None of the values below was calculated or measured; each is a machine-learned estimate of what the named method would yield. Some random noise has been added.

Estimated HSE06 puts the pair dissociation energy (energy needed to split the neutral pair into isolated neutral defects) for an interstitial Mo atom immediately neighbouring one Cl atom in place of a host S atom in zinc-blende ZnS at about 0.5 eV.
The entry for a single Br atom replacing Ge directly beside Hf substituting for Si in SiGe records the estimated HSE06 neutral-pair binding energy as 2.08 eV.
The segregation energy per atom (most stable interface position minus a position inside the semiconductor) that estimated r2SCAN assigns to the amorphous Mg0.8Al0.2O1.1/Si(001) heterointerface hosting the As_Si substitutional defect (remark: an idealized interface; a learned potential made the glass) is -0.5 eV.
We consider TaSi2 on Ge(110) with one In atom in place of a host Ge atom at the interface (remark: an idealized interface), for which the estimated r2SCAN bulk-to-interface transfer energy (dopant energy at the best interface site minus that in the semiconductor) is -0.7 eV.
Turning to an overlayer of Bi(0001) on OsB2(110) (ruthenium diboride structure) with F at a coverage of 1.00 ML at the buried interface (remark: not checked against measurements), the estimated r2SCAN work of separation amounts to about 0.3 J/m².
This section concerns a substitutional Zn atom at the interface of Li on Ge(110) (remark: an idealized interface), whose energy of segregation (dopant at the optimal interface site minus dopant in the semiconductor) in estimated r2SCAN is -1.40 eV.
Going by estimated HSE06, the association energy (energy released on pairing, with all species neutral) for SiGe (F-43m) containing Be on the Si sublattice and Mn on the Ge sublattice as nearest neighbours should be 0.58 eV.
In the case of an interstitial Au atom at the interface that Si(111) forms with Mo3Si (remark: an idealized interface), the segregation energy (energy change on moving the dopant from inside the semiconductor to its most stable interface site) from estimated r2SCAN is -2.0 eV.
Within estimated r2SCAN, the work of adhesion (energy per area to part the interface into relaxed surfaces, leaving the impurity where the energy is lower) for the interface between RuAl(110) and CrB-type TaB(111) containing Si at 6.9 atoms per nm² (remark: not checked against measurements) comes to 2.96 J/m².
